# Predictions of a model fitted to DFT for possibly hypothetical materials

Cd4NiBi [C2/c] by ML-HSE06 → estimated band-gap energy 0.00 eV
MgMnSe2 [R-3] by ML-r²SCAN+rVV10 → isotropic average of the lattice thermal conductivity tensor at 300 K without isotopic disorder (phonon Boltzmann equation, r2SCAN meta-GGA) 3.7 W m-1 K-1
monoclinic CaSc4Mn2Si2Ge4 [Cc, no. 9], neutral Mn vacancy defect, manganese chemical potential at its upper limit by ML-r2SCAN → formation energy 0.95 eV
junction between Si and Si0.21875Ge0.6875Sn0.09375, coherently strained to (110)-oriented Si by ML-HSE06+SOC (remark: this method failed a lab check) → conduction-band offset (Si0.21875Ge0.6875Sn0.09375 minus Si) -0.08 eV
rhombohedral La4Co3 [R-3m, no. 166] by ML-r2SCAN → K0 40.1 GPa
rhombohedral Y4Sb3S [R-3m, no. 166] by ML-r²SCAN+rVV10 → enthalpy of formation -1.59 eV/atom
monoclinic UReO6 [P21/c, no. 14], (100) face by ML-r2SCAN → surface energy σ 0.40 J/m^2
monoclinic Th4H8IBr7 [P21, no. 4] by ML-r²SCAN+rVV10 → hole eff. mass 2.84 m0
tetragonal Ba3Nb3Ge4Sb2 [P4mm, no. 99], diffusion of interstitial Ba, path: the easiest by ML-r²SCAN on a learned potential's paths → Em 0.54 eV
ErAgSb2 [P4/nmm], (102) surface by ML-r2SCAN → r²SCAN adsorption energy of Cl -2.05 eV
cubic Ta3Al2C (110)/trigonal HfS2 (0001) interface by ML-r²SCAN+rVV10 (remark: this method failed a lab check) → work of separation 1.31 J/m^2
orthorhombic KInSb4 [Fdd2, no. 43], interchange of one K atom and one In atom, charge: 0 by ML-r²SCAN+rVV10 → site-exchange energy for two neighboring atoms 1.70 eV
hexagonal Ti2InN (0001)/tetragonal BaTiO3 (210) interface by ML-r²SCAN+rVV10 (remark: this method failed a lab check) → work of separation 2.50 J/m^2
monoclinic La2ScAlO6 [P21/c, no. 14], substitutional Mg on the La site by ML-r²SCAN with HSE06 band edges (remark: further charges may be stable) → (0/1-) level relative to the valence band maximum 0.80 eV
HfZrNpAgSeO9 [P21/c] by ML-r2SCAN → hole eff. mass 11.1 m0
tetragonal BiSbS [P4/nmm, no. 129], (001) face by ML-r²SCAN+rVV10 → work function Φ 4.44 eV
MgAlGe [Pnma], (210) surface by ML-r2SCAN → work function Φ 4.02 eV
tetragonal ZrIr5Al4 [P4/mmm, no. 123] by ML-r2SCAN → unscreened plasma frequency 5.13 eV
orthorhombic MgGeN2 (010)/hexagonal CrSi2 (10-10) interface by ML-r²SCAN+rVV10 (remark: this method failed a lab check) → work of separation 2.78 J/m^2
cubic Zn4Al6TeO16 [I-43m, no. 217], O vacancy defect by ML-HSE06 (remark: further charges may be stable) → (1+/0) level relative to the valence band maximum 2.26 eV
triclinic BaSrGdSe2O6F3 [P-1, no. 2] by ML-r2SCAN (remark: without LO-TO splitting) → highest phonon wavenumber at q = 0 (without LO–TO splitting) 820 cm-1
Cu alloyed with Sb (T = 400 K) by ML-r2SCAN → free energy of solute segregation to grain boundaries -0.75 eV
tetragonal ScHf2Sb [I-4, no. 82] by ML-r2SCAN → K0 100 GPa
amorphous Zr49Y26Hf25 oxynitride with 35% N by ML-r²SCAN+rVV10 (remark: a learned potential made the glass) → formation energy per atom -2.99 eV/atom